Cr in the Au matrix (T = 450 K) | ML-r2SCAN | free energy of segregation to grain boundaries -0.09 eV
N in the Mo matrix (T = 600 K) | ML-r2SCAN | free energy of segregation to grain boundaries -2.15 eV
V in the Ti matrix (T = 450 K) | ML-r2SCAN | free energy of segregation to grain boundaries -0.23 eV
Tc in the Mo matrix (T = 500 K) | ML-r2SCAN | free energy of segregation to grain boundaries -0.40 eV
Co in the Mo matrix (T = 600 K) | ML-r2SCAN | free energy of segregation to grain boundaries -1.05 eV
K in Ni at 500 K | ML-r2SCAN | free energy of segregation to grain boundaries -2.02 eV
Pb in the Ag matrix (T = 850 K) | ML-r2SCAN | free energy of segregation to grain boundaries -0.28 eV
Mg in Ta at 600 K | ML-r2SCAN | free energy of segregation to grain boundaries -0.64 eV